Machine-learning estimates, not calculations

Crystal & Theory & Remark & Result \\
\hline
P63/m Nb3Te4(10-10) on Pnma PdSi(011) & estimated r2SCAN+rVV10 & - & separation work 1.51 J/m^2 \\
F-43m GaSb(110) on I4/mmm Ba2ZrO4(110) & estimated r2SCAN+rVV10 & - & separation work 0.62 J/m^2 \\
orthorhombic TaNi$_{3}$(010)/trigonal Sb$_{2}$Te(0001) junction & estimated r2SCAN+rVV10 & - & separation work 2.69 J/m^2 \\
Fe(110) on MgWO4(−111) (wolframite structure) & estimated r2SCAN+rVV10 & this method failed a lab check: a work of adhesion's change between two substrates & ideal work of separation (W$_{sep}$) 1.56 J/m^2 \\
tetragonal Nb$_{5}$Si$_{3}$(110)/cubic PbSe(110) junction & estimated r2SCAN+rVV10 & this method failed a lab check: work of separation & separation work 2.27 J/m^2 \\
orthorhombic V$_{6}$Si$_{5}$(010)/anti-ThCr2Si2-type Gd$_{2}$BiO$_{2}$(001) junction & estimated r2SCAN+rVV10 & - & separation work 2.41 J/m^2 \\
tetragonal Nb$_{4}$O$_{5}$(100)/cubic FeNi$_{3}$(100) junction & estimated r2SCAN+rVV10 & - & separation work 3.74 J/m^2 \\
Pm-3m Ni3Si(110) on Cmcm TaB(010) & estimated r2SCAN+rVV10 & - & separation work 5.39 J/m^2 \\
orthorhombic NbB(001)/cubic HoTe(100) junction & estimated r2SCAN+rVV10 & - & separation work 2.27 J/m^2 \\
CrB-type TaB(010)/cubic ZnS(110) junction & estimated r2SCAN+rVV10 & this method failed a lab check: work of separation & separation work 2.55 J/m^2 \\
tetragonal TiGa$_{3}$(001)/trigonal Ta$_{2}$C(0001) junction & estimated r2SCAN+rVV10 & - & separation work 4.6 J/m^2 \\
rhombohedral Ni$_{3}$Se$_{2}$(01$\bar{1}$2)/orthorhombic LiB$_{3}$O$_{5}$(100) junction & estimated r2SCAN+rVV10 & this method failed a lab check: work of separation & separation work 0.45 J/m^2 \\
body-centered cubic Mo(110)/orthorhombic SrCaGe(100) junction & estimated r2SCAN+rVV10 & this method failed a lab check: work of separation & separation work 1.49 J/m^2 \\
cubic Fe$_{3}$O$_{4}$(100)/cubic RuSe$_{2}$(100) junction & estimated r2SCAN+rVV10 & this method failed a lab check: work of separation & separation work 1.47 J/m^2 \\
orthorhombic Pd$_{3}$S(111)/orthorhombic ScGe(010) junction & estimated r2SCAN+rVV10 & - & separation work 3.16 J/m^2 \\
hexagonal MoN(10$\bar{1}$0)/tetragonal BaSrTi$_{2}$O$_{6}$(110) [perovskite (100)] junction & estimated r2SCAN+rVV10 & this method failed a lab check: work of separation & separation work 2.16 J/m^2 \\
Ce(001)/Sc$_{2}$O$_{3}$(110) (bixbyite structure) & estimated r2SCAN+rVV10 & this method failed a lab check: a work of adhesion's change between two substrates & ideal work of separation (W$_{sep}$) 1.41 J/m^2 \\
Fm-3m PbS(100) on F-43m CuI(100) & estimated r2SCAN+rVV10 & - & separation work 0.49 J/m^2 \\
pyrite-type PdAs$_{2}$(100)/tetragonal BPO$_{4}$(100) junction & estimated r2SCAN+rVV10 & this method failed a lab check: work of separation & separation work 0.27 J/m^2 \\
rhombohedral Ni$_{3}$C(01$\bar{1}$2)/rhombohedral Bi$_{2}$GeTe$_{4}$(0001) junction & estimated r2SCAN+rVV10 & this method failed a lab check: work of separation & separation work 1.67 J/m^2 \\
Ca(111)/Si$_{3}$N$_{4}$(0001) (β-silicon nitride structure) & estimated r2SCAN+rVV10 & this method failed its lab check & ideal work of separation (W$_{sep}$) 2.42 J/m^2 \\
Ca(001)/NiGe(111) (MnP structure) & estimated r2SCAN+rVV10 & this method has passed no lab check, and failed one on pairs that react & ideal work of separation (W$_{sep}$) 2.19 J/m^2 \\
trigonal TiTe$_{2}$(0001)/cubic SrTl(111) junction & estimated r2SCAN+rVV10 & - & separation work 1.03 J/m^2 \\
hexagonal MoP(0001)/trigonal GaPO$_{4}$(0001) junction & estimated r2SCAN+rVV10 & this method failed a lab check: work of separation & separation work 2.68 J/m^2 \\